Approximate values: calculated results with some random noise added.

Property: hole barrier height; system: the Sc(0001)/1L SnS<sub>2</sub> junction (remark: the sheet didn't stay whole; this method failed a lab check: a barrier's change between two contacts, against spectra); approximate r²SCAN+rVV10 with HSE06 band edges value: about 1.1 eV.
Evaluating the hole barrier height for AlAs(001) covered by Zr<sub>6</sub>FeAl<sub>2</sub> (remark: this method failed its lab check) with approximate r²SCAN with HSE06 band edges gives about 1.48 eV.
With exchange and correlation described by approximate r²SCAN with hybrid band edges, the hole tunneling barrier for the GaN–a-Zn<sub>0.8</sub>Si<sub>0.2</sub>O<sub>0.87</sub>N<sub>0.22</sub> interface (remark: a learned potential made the glass) is 0.13 eV.
The value we adopt for the approximate r²SCAN with HSE06 band edges hole barrier height of Ba on AlGaN2(0001) (remark: this method failed its lab check) is about 2.4 eV.
Based on approximate r²SCAN+rVV10 with HSE06 band edges, the hole barrier height for Os(0001) on Y<sub>2</sub>SiO<sub>5</sub>(11-1) (remark: this method failed a lab check: a barrier's change between two metals on one substrate) is estimated at 3.40 eV.
The table lists the approximate r²SCAN with HSE06 band edges hole barrier height for diamond(100) covered by ReO<sub>3</sub> (remark: this method failed its lab check) as 1.41 eV.
Result for Fm-3m Al(111) on F-43m BAs(110) (remark: this method failed a lab check: a barrier's change between two metals on one substrate), approximate r²SCAN+rVV10 with HSE06 band edges level, hole barrier height: about 0.1 eV.
Turning to Si(111) covered by Ru<sub>2</sub>Si, with segregated F (remark: this method failed its lab check), the approximate r²SCAN with HSE06 band edges hole barrier height amounts to about -0.29 eV.
Our approximate r²SCAN+rVV10 with HSE06 band edges estimate of the hole barrier height for MgCu<sub>2</sub>(111) on CaAgAs(10-10) (remark: this method failed a lab check: a barrier's change between two metals on one substrate) is -0.1 eV.
Note that the approximate r²SCAN with HSE06 band edges hole barrier height for AlN(000-1) covered by TiZn<sub>3</sub> (remark: this method failed its lab check) is about 3.0 eV.
Property: hole barrier height; system: BAs(110) covered by YNi (remark: this method failed its lab check); approximate r²SCAN with HSE06 band edges value: 0.20 eV.
